Sr6Nb2Sn3O15 (C2/c) / ML-HSE06 / electronic permittivity 4.43
ML ZrNCl in contact with Ir(111) / ML-r²SCAN+rVV10 / unrelaxed work of separation 0.38 J/m²
Pt(111) coating on KCl(001) (rock salt type) / ML-r²SCAN+rVV10 with HSE06 band edges / electron barrier 3.73 eV
KMg6As6AtPb3 (P2_1/c) / ML-r²SCAN and r²SCAN+rVV10 / electronic permittivity 9.1
ordered Hf0.4Zr0.6BeN2 (Pna2_1) / ML-r²SCAN, quasi-harmonic to first order / mean linear thermal expansion at 300 K by r2SCAN 6.7 10⁻⁶/K
C13H10BrN3O2 (P-1) / ML-r²SCAN+rVV10 / shear modulus 5.5 GPa
ML WSSe (Se side down) in contact with Sb(01-12) / ML-r²SCAN+rVV10 with HSE06 band edges (remark: this method failed a lab check) / electron barrier 0.94 eV
Rh3YSn (C2/m) / ML-r2SCAN / predicted band gap 0.00 eV
Y6Rh7Al16 (Fm-3m), Al and Rh on each other's sites, charge: 0 / ML-r2SCAN / energy to exchange two nearby atoms 1.27 eV
InAs/GaAsSb (Sb content 37.5%) heterojunction, coherently strained to (001)-oriented ZnSe0.0625Te0.9375 / ML-HSE06 + spin-orbit coupling (remark: this method failed a lab check) / hole barrier from the first layer into the second -0.39 eV
luzonite-type In0.25Ga0.75As, neutral As monovacancy (VAs), As-rich conditions / ML-r2SCAN / formation energy 3.19 eV
Sr2IrPd3 (R-3m) / ML-r2SCAN / bulk modulus 104 GPa
a-GeSiAsTe (atomic ratio Ge:Si:As:Te = 13:10:11:66) / ML-r²SCAN+rVV10 (remark: a learned potential made the glass) / Young's modulus 19.3 GPa
Ca2CuZn (R3m) / ML-r2SCAN / formation energy -0.16 eV/atom
In2TeS4 (C2/m) / ML-r2SCAN / static dielectric constant 24.5
V5W4S2 (Cmmm), (1 5 1)-oriented surface / ML-r2SCAN / work function 4.02 eV
ordered Ba3.5Sr0.5PCl5 (Immm), (1 2 1)-oriented surface / ML-r²SCAN+rVV10 / surface energy 0.38 J/m2
La3Cu3Zn8 (Immm) / ML-HSE06 / predicted band gap 0.00 eV
AgInTeSe (Cc), Sb replacing Te (SbTe) / ML-HSE06 (remark: further charges may be stable) / transition level above valence band (+1/0) 0.01 eV
Y4MgAl3 (P4/mmm) / ML-r2SCAN / plasma frequency 2.92 eV
YRu2P2 (P4_2/nnm), (1 1 1)-oriented surface / ML-RPBE / adsorption energy of N by RPBE -0.08 eV
Mg2Be3ZnGe6As12 (P2/c) / ML-GW (G0W0 from r²SCAN) / predicted band gap 1.11 eV
Y6CoBi2 (P-62m) / ML-r2SCAN / formation energy -0.55 eV/atom
CaLa2Ni (Cmcm) / ML-r2SCAN / plasma frequency 2.44 eV
KLiPaSe3 (P321), neutral Pa vacancy, Pa-rich / ML-r²SCAN+rVV10 / formation energy 4.06 eV
orthorhombic Sc2Se3(001) on cubic CdS(110) / ML-r²SCAN+rVV10 with HSE06 band edges / valence offset (film less substrate) 0.97 eV
Li2BeTe2 (Ibam) / ML-r2SCAN / formation energy -0.83 eV/atom
MgMnScO4 (P31m), at T = 300 K / ML-r²SCAN+U / isotopically pure lattice thermal conductivity 12.4 W/(m K)
ordered W0.5Mo0.5SeS (P-6m2) / ML-r2SCAN / electronic permittivity by r2SCAN 11.9
Sc5Pb3/AlGaN2(000-1) contact / ML-r2SCAN / interface energy -0.18 J/m²
cubic LaP(100) with a hexagonal WC(10-10) overlayer / ML-r²SCAN+rVV10 (remark: this method failed a lab check) / work of separation 1.90 J/m²
RbBaNbSe4 (P21/m) / ML-r²SCAN+rVV10 / hole mass 1.11 m_e